Machine-learning estimates, not calculations

Task: estimate the ML-DFT-HSE06 result for a defect pair of nitrogen at the oxygen position and nitrogen at the oxygen position in monoclinic hafnium oxide.
Answer: binding energy Eb (> 0 is attractive) for N(O)[2+] + N(O)[4+] → (N(O)-N(O))[6+] 1.37 eV

Task: estimate the ML-DFT-HSE06 result for a defect pair of the aluminum self-interstitial and a lithium interstitial in θ-alumina in C2/m, No. 12 (remark: shallow levels aren't counted).
Answer: ε(2+/4+) − Ev 3.87 eV